Values estimated by a neural network for real and hypothetical materials.

Formula	Functional	Remark	Result
In0.625Ga0.375As/In0.5625Ga0.4375As0.25Sb0.75 on GaAs(110)	ML-HSE06+SOC	this method failed a lab check	conduction-band offset (In₀.₅₆₂₅Ga₀.₄₃₇₅As₀.₂₅Sb₀.₇₅ minus In₀.₆₂₅Ga₀.₃₇₅As) 0.09 eV
InAlAs (In content 56.25%)/In₀.₁₈₇₅Al₀.₁₈₇₅Ga₀.₆₂₅As₀.₄₃₇₅P₀.₅₆₂₅ heterostructure (substrate: GaAs(001))	ML-HSE06+SOC	this method failed a lab check	conduction-band offset (In₀.₁₈₇₅Al₀.₁₈₇₅Ga₀.₆₂₅As₀.₄₃₇₅P₀.₅₆₂₅ minus In₀.₅₆₂₅Al₀.₄₃₇₅As) 0.27 eV
InSb/In₀.₅Ga₀.₅As₀.₃₇₅Sb₀.₆₂₅ heterostructure (substrate: GaSb(001))	ML-HSE06+SOC	this method failed a lab check	conduction-band offset (In₀.₅Ga₀.₅As₀.₃₇₅Sb₀.₆₂₅ minus InSb) -0.31 eV
GeSn (Sn content 12.5%)/Si₀.₇₁₈₇₅Ge₀.₁₈₇₅Sn₀.₀₉₃₇₅ heterostructure (substrate: Ge(110))	ML-HSE06+SOC	this method failed a lab check	conduction-band offset (Si₀.₇₁₈₇₅Ge₀.₁₈₇₅Sn₀.₀₉₃₇₅ minus Ge₀.₈₇₅Sn₀.₁₂₅) -0.05 eV
AlGaP (Al content 25%)/AlGaP (Al content 75%) heterostructure (substrate: GaAs(110))	ML-HSE06+SOC	this method failed a lab check	conduction-band offset (Al₀.₇₅Ga₀.₂₅P minus Al₀.₂₅Ga₀.₇₅P) -0.18 eV
CdSSe (Se content 43.75%)/In₀.₇₅Al₀.₀₆₂₅Ga₀.₁₈₇₅As₀.₈₇₅Sb₀.₁₂₅ heterostructure (substrate: Ge(110))	ML-HSE06+SOC	this method failed a lab check	conduction-band offset (In₀.₇₅Al₀.₀₆₂₅Ga₀.₁₈₇₅As₀.₈₇₅Sb₀.₁₂₅ minus CdS₀.₅₆₂₅Se₀.₄₃₇₅) 0.10 eV
In₀.₂₅Al₀.₅₆₂₅Ga₀.₁₈₇₅As/AlAsSb (Sb content 6.25%) heterostructure (substrate: GaSb(001))	ML-HSE06+SOC	this method failed a lab check	conduction-band offset (AlAs₀.₉₃₇₅Sb₀.₀₆₂₅ minus In₀.₂₅Al₀.₅₆₂₅Ga₀.₁₈₇₅As) 0.10 eV
InGaAs (In content 81.25%)/In₀.₆₂₅Ga₀.₃₇₅As₀.₈₁₂₅Sb₀.₁₈₇₅ heterostructure (substrate: InP(110))	ML-HSE06+SOC	this method failed a lab check	conduction-band offset (In₀.₆₂₅Ga₀.₃₇₅As₀.₈₁₂₅Sb₀.₁₈₇₅ minus In₀.₈₁₂₅Ga₀.₁₈₇₅As) 0.10 eV
ZnCdS (Zn content 18.75%)/GaPSb (Sb content 43.75%) heterostructure (substrate: GaP(001))	ML-HSE06+SOC	this method failed a lab check	conduction-band offset (GaP₀.₅₆₂₅Sb₀.₄₃₇₅ minus Zn₀.₁₈₇₅Cd₀.₈₁₂₅S) 0.47 eV
ZnCdSe (Zn content 18.75%)/InAlAs (In content 62.5%) heterostructure (substrate: InP(001))	ML-HSE06+SOC	this method failed a lab check	conduction-band offset (In₀.₆₂₅Al₀.₃₇₅As minus Zn₀.₁₈₇₅Cd₀.₈₁₂₅Se) 0.34 eV
AlAsSb (Sb content 12.5%)/AlAs₀.₇₅P₀.₁₈₇₅Sb₀.₀₆₂₅ heterostructure (substrate: GaAs(001))	ML-HSE06+SOC	this method failed a lab check	conduction-band offset (AlAs₀.₇₅P₀.₁₈₇₅Sb₀.₀₆₂₅ minus AlAs₀.₈₇₅Sb₀.₁₂₅) -0.05 eV
InAlP (In content 68.75%)/GaPSb (Sb content 31.25%) heterostructure (substrate: GaAs(001))	ML-HSE06+SOC	this method failed a lab check	conduction-band offset (GaP₀.₆₈₇₅Sb₀.₃₁₂₅ minus In₀.₆₈₇₅Al₀.₃₁₂₅P) 0.05 eV
In₀.₅Al₀.₁₈₇₅Ga₀.₃₁₂₅P/Ge heterostructure (substrate: InP(001))	ML-HSE06+SOC	this method failed a lab check	conduction-band offset (Ge minus In₀.₅Al₀.₁₈₇₅Ga₀.₃₁₂₅P) -0.48 eV
CdMgSe (Cd content 68.75%)/InGaSb (In content 37.5%) heterostructure (substrate: Ge(110))	ML-HSE06+SOC	this method failed a lab check	conduction-band offset (In₀.₃₇₅Ga₀.₆₂₅Sb minus Cd₀.₆₈₇₅Mg₀.₃₁₂₅Se) 0.13 eV
In₀.₂₅Al₀.₁₈₇₅Ga₀.₅₆₂₅N/AlGaN (Al content 87.5%) heterostructure (substrate: GaN(0001))	ML-HSE06+SOC	this method failed a lab check	conduction-band offset (Al₀.₈₇₅Ga₀.₁₂₅N minus In₀.₂₅Al₀.₁₈₇₅Ga₀.₅₆₂₅N) 1.55 eV
In₀.₈₁₂₅Ga₀.₁₈₇₅As₀.₅P₀.₅/InAlAs (In content 18.75%) heterostructure (substrate: InP(001))	ML-HSE06+SOC	this method failed a lab check	conduction-band offset (In₀.₁₈₇₅Al₀.₈₁₂₅As minus In₀.₈₁₂₅Ga₀.₁₈₇₅As₀.₅P₀.₅) 0.67 eV
In0.0625Al0.6875Ga0.25Sb/InAs0.125P0.875 on InAs(001)	ML-HSE06+SOC	this method failed a lab check	conduction-band offset (InAs₀.₁₂₅P₀.₈₇₅ minus In₀.₀₆₂₅Al₀.₆₈₇₅Ga₀.₂₅Sb) -0.98 eV
GaAsSb (Sb content 31.25%)/Hg₀.₃₇₅Mg₀.₆₂₅S₀.₄₃₇₅Se₀.₅₆₂₅ heterostructure (substrate: InP(001))	ML-HSE06+SOC	this method failed a lab check	conduction-band offset (Hg₀.₃₇₅Mg₀.₆₂₅S₀.₄₃₇₅Se₀.₅₆₂₅ minus GaAs₀.₆₈₇₅Sb₀.₃₁₂₅) -0.18 eV
GaAs/In₀.₃₇₅Al₀.₀₆₂₅Ga₀.₅₆₂₅P heterostructure (substrate: AlP(001))	ML-HSE06+SOC	this method failed a lab check	conduction-band offset (In₀.₃₇₅Al₀.₀₆₂₅Ga₀.₅₆₂₅P minus GaAs) 0.00 eV
In₀.₆₈₇₅Al₀.₃₁₂₅P₀.₈₇₅Sb₀.₁₂₅/GaAsSb (Sb content 93.75%) heterostructure (substrate: GaAs₀.₀₆₂₅Sb₀.₉₃₇₅(001))	ML-HSE06+SOC	this method failed a lab check	conduction-band offset (GaAs₀.₀₆₂₅Sb₀.₉₃₇₅ minus In₀.₆₈₇₅Al₀.₃₁₂₅P₀.₈₇₅Sb₀.₁₂₅) 0.12 eV
In₀.₅₆₂₅Al₀.₃₁₂₅Ga₀.₁₂₅P/Al₀.₈₇₅Ga₀.₁₂₅As₀.₇₅Sb₀.₂₅ heterostructure (substrate: GaAs(001))	ML-HSE06+SOC	this method failed a lab check	conduction-band offset (Al₀.₈₇₅Ga₀.₁₂₅As₀.₇₅Sb₀.₂₅ minus In₀.₅₆₂₅Al₀.₃₁₂₅Ga₀.₁₂₅P) -0.15 eV
GaPSb (Sb content 50%)/InAs heterostructure (substrate: In₀.₀₆₂₅Ga₀.₉₃₇₅P(001))	ML-HSE06+SOC	this method failed a lab check	conduction-band offset (InAs minus GaP₀.₅Sb₀.₅) -0.71 eV
In₀.₃₇₅Ga₀.₆₂₅As₀.₃₁₂₅P₀.₆₈₇₅/Al₀.₀₆₂₅Ga₀.₉₃₇₅As₀.₅P₀.₅ heterostructure (substrate: GaAs(110))	ML-HSE06+SOC	this method failed a lab check	conduction-band offset (Al₀.₀₆₂₅Ga₀.₉₃₇₅As₀.₅P₀.₅ minus In₀.₃₇₅Ga₀.₆₂₅As₀.₃₁₂₅P₀.₆₈₇₅) 0.14 eV
InGaAs (In content 50%)/In₀.₃₁₂₅Al₀.₆₈₇₅As₀.₅₆₂₅Sb₀.₄₃₇₅ heterostructure (substrate: InP(001))	ML-HSE06+SOC	this method failed a lab check	conduction-band offset (In₀.₃₁₂₅Al₀.₆₈₇₅As₀.₅₆₂₅Sb₀.₄₃₇₅ minus In₀.₅Ga₀.₅As) 0.95 eV